Neural-network predictions for real and hypothetical materials (not simulated directly)

We ran ML-r2SCAN+rVV10 with HSE06 band edges on CoAl(110)/scheelite-structured CaWO4(001) and found that its n-type SBH is 1.23 eV.

We ran ML-r2SCAN+rVV10 on K2PdCl6(100) with an IrO2(110) overlayer (remark: this method failed a lab check) and found that its work of separation W_sep is 0.63 J/m².

When the (21-30) surface of V6TeSeS6 (P63/m) is calculated with ML-r2SCAN+rVV10, the E_surf is 0.85 J/m².

We ran ML-r2SCAN on the (02-23) surface of Ca2HfTiO6 (P-3m1) and found that its E_vac − E_VBM is 6.03 eV.

When Rb2Zr(BrO3)6 (R-3) is calculated with ML-HSE06, the ε_inf is 2.97.

We ran ML-HSE06 on Na2Cu2B12O21 (C2/c) and found that its ε_inf is 2.43.

We ran an ML model of a learned potential on amorphous Si66Sc21Ti13 oxynitride with 6% N and found that its mass density is 2.65 g cm⁻³.

When Al-doped Pd at 400 K is calculated with ML-r2SCAN, the free energy change per solute atom on segregation from the bulk to grain boundaries is -0.18 eV.